BaTeO3 (R-3) by ML-DFT (r2SCAN) -> bulk modulus K 32.8 GPa
In1 O6 Sn1 Tl1 (P312, No. 149) by ML-DFT (r2SCAN) -> bulk modulus K 146 GPa
Ag2 Ca5 Si2 (Cmce, No. 64) by ML-r2SCAN+rVV10 -> bulk modulus K 42.5 GPa
Mn1 N1 Ni2 Pt1 (P4/mmm, No. 123) by ML-DFT (r2SCAN) -> bulk modulus K 213 GPa
Co2 Ga1 O6 Ta1 (R-3, No. 148) by ML-r2SCAN+U+rVV10 -> bulk modulus K 213 GPa
Cr1 V4 W4 (I4/mmm, No. 139) by ML-DFT (r2SCAN) -> bulk modulus K 246 GPa
Fe3 Hf2 Rh8 Si2 Zn1 (P4/mmm, No. 123) by ML-DFT (r2SCAN) -> bulk modulus K 220 GPa
Ca1 Li2 Mn1 O6 Sc2 (Fddd, No. 70) by ML-r2SCAN+U -> bulk modulus K 131 GPa